Approximate values from a learned model for materials that may not exist:

ML-HSE06 + SOC run on interface of In0.25Ga0.75As with In0.3125Ga0.6875As0.3125P0.6875 (substrate: GaAs(110)) (remark: this method failed a lab check) finished: hole barrier from the first layer into the second = 0.41 eV
ML-r²SCAN+rVV10 run on orthorhombic SrZrO3 (001) on orthorhombic BaB2Se6 (001) (remark: this method failed a lab check) finished: work of separation = 0.57 J/m²
ML-r2SCAN run on amorphous SiO2/HfO2 stack with an oxide layer whose cations are 75% scandium and 25% gallium (remark: a learned potential made the glass; this method failed a lab check; the HfO2 is largely crystalline) finished: threshold shift = -0.092 V
ML-r2SCAN run on Zr3GeP in Cmcm finished: shear modulus = 79 GPa